Learned estimates of DFT results for real and hypothetical materials.

Compound  Space group  Method  Resistivity at 300 K [μΩ cm]
W<sub>2</sub>B<sub>3</sub>  P6<sub>3</sub>/mmc  ML-PBEsol + spin-orbit coupling  10.8
Y12Ni2MoRh8Au10  Pmmn  ML-r2SCAN  42.5
BaSb<sub>4</sub>MoPd<sub>3</sub>  C2/m  ML-PBEsol  73
Sc<sub>3</sub>Sb<sub>2</sub>Te  Immm  ML-r2SCAN  21.3
SbPtSe  P2<sub>1</sub>3  ML-r2SCAN  52
ZrNiIn  P-62m  ML-r2SCAN  59
InAl<sub>2</sub>Sc<sub>2</sub>B<sub>2</sub>C<sub>2</sub>  Cmm2  ML-r2SCAN  15.5
AuAs<sub>3</sub>  R-3m  ML-PBEsol  14.5
Pt<sub>3</sub>La<sub>2</sub>Ge  Fmmm  ML-r2SCAN  89
GaNi<sub>3</sub>  I-42m  ML-PBEsol  14.3
CaPdLa  P-62m  ML-PBEsol + spin-orbit coupling  99
AgBi2SnSe4  P2/m  ML-r2SCAN  73